* NbHf6GdO16 (P1), at 300 K: ML-r2SCAN meta-GGA lattice thermal conductivity without isotope scattering 4 W/m-K
* FeMnLi2O4 (Cmcm), at 300 K: ML-r2SCAN+U lattice thermal conductivity without isotope scattering 6 W/m-K
* CuMn2Ca9Se12 (P312), at 300 K: ML-r2SCAN+rVV10 lattice thermal conductivity without isotope scattering 1.5 W/m-K
* CdTiMg2Te4O14 (P1): ML-r2SCAN meta-GGA direction-averaged phonon thermal conductivity of the isotopically pure crystal at 300 K from the Boltzmann transport equation with r2SCAN 1.9 W/m-K
* MgCdBe2Te4 (I-42m), at 300 K: ML-r2SCAN+rVV10 lattice thermal conductivity without isotope scattering 9 W/m-K
* CaSr2Sb2 (Pnma), temperature: 300: ML-r2SCAN+rVV10 direction-averaged phonon thermal conductivity of the isotopically pure crystal at 300 K from the Boltzmann transport equation with r2SCAN 0.7 W/m-K
* Zn3HgSe4 (P-43m): ML-r2SCAN+rVV10 direction-averaged phonon thermal conductivity of the isotopically pure crystal at 300 K from the Boltzmann transport equation with r2SCAN 2.9 W/m-K
* Sr2S3 (P21/c), at 300 K: ML-r2SCAN meta-GGA lattice thermal conductivity without isotope scattering 1.7 W/m-K
* YGaS3 (P21/c), at 300 K: ML-r2SCAN meta-GGA lattice thermal conductivity without isotope scattering 1.6 W/m-K
* SnHf3O8 (P2): ML-r2SCAN meta-GGA direction-averaged phonon thermal conductivity of the isotopically pure crystal at 300 K from the Boltzmann transport equation with r2SCAN 12 W/m-K
* Na3Cr3Mo2S4O24 (C2/c), at 300 K: ML-r2SCAN+U lattice thermal conductivity without isotope scattering 1.4 W/m-K
* CH5N3 (P212121), temperature: 300: ML-r2SCAN meta-GGA direction-averaged phonon thermal conductivity of the isotopically pure crystal at 300 K from the Boltzmann transport equation with r2SCAN 2.2 W/m-K
* In7AlSb8 (F-43m), at 300 K: ML-r2SCAN+rVV10 lattice thermal conductivity without isotope scattering 11 W/m-K
* LiCaCdBF8 (I-4m2): ML-r2SCAN meta-GGA direction-averaged phonon thermal conductivity of the isotopically pure crystal at 300 K from the Boltzmann transport equation with r2SCAN 2.2 W/m-K
* In2Ti2HfB2O10 (P-6m2), temperature: 300: ML-r2SCAN meta-GGA direction-averaged phonon thermal conductivity of the isotopically pure crystal at 300 K from the Boltzmann transport equation with r2SCAN 2.3 W/m-K
* Zn3Ag2Ge3O4N4 (P2221), temperature: 300: ML-r2SCAN meta-GGA direction-averaged phonon thermal conductivity of the isotopically pure crystal at 300 K from the Boltzmann transport equation with r2SCAN 5 W/m-K